{"formula": "IrEuCa2O6", "sg": "R-3", "xc": "ML-DFT (r2SCAN)", "E_f [eV/atom]": -2.4}
{"formula": "(0001)-oriented Mo4Bi2O9 surface", "sg": "P-3c1", "xc": "ML-DFT (r2SCAN)", "ionization potential [eV]": 3.3}
{"formula": "amorphous In61Zr20Ni19 oxide", "xc": "ML-r²SCAN+rVV10", "remark": "a learned potential made the glass", "formation energy [eV/atom]": -2.2}
{"formula": "BaSnO3/AgSb0.75Ta0.25O3 heterojunction grown on PrScO3(001)", "xc": "an ML model of a dielectric-dependent hybrid+SOC", "remark": "this method failed a lab check", "E_v(BaSnO3) - E_v(AgTa0.25Sb0.75O3) [eV]": -1.0}
{"formula": "TaSiOx glass (Ta:Si = 57:43)", "xc": "an ML model of a learned potential", "density (d) [g/cm³]": 4.8}
{"formula": "hexagonal InYO3", "sg": "P63cm", "case": "Co on the Y site", "xc": "ML-r²SCAN with HSE06 band edges", "remark": "further charges may be stable", "E(0/+) - E_VBM [eV]": 1.0}
{"formula": "Fe4As2S8Cl4O", "sg": "Cmcm", "xc": "ML-PBEsol+U", "high-frequency dielectric constant ε_∞": 5.6}
{"formula": "AlHfSbO6", "sg": "P-31c", "case": "(11-20) surface", "xc": "ML-DFT (r2SCAN)", "specific surface energy [J m⁻²]": 1.6}
{"formula": "VNbTe4", "sg": "P-3m1", "xc": "ML-DFT (r2SCAN)", "E_f [eV/atom]": -0.5}
{"formula": "TiN2O7", "sg": "Pa-3", "xc": "ML-DFT (r2SCAN)", "high-frequency dielectric constant ε_∞": 3.4}
{"formula": "PtMgTeO6", "sg": "P312", "xc": "ML-hybrid DFT (HSE06)", "estimated bandgap energy [eV]": 3.9}
{"formula": "KNiPO4·H2O", "sg": "Pmn21", "xc": "ML-r²SCAN+U and HSE06", "static ε_r": 7}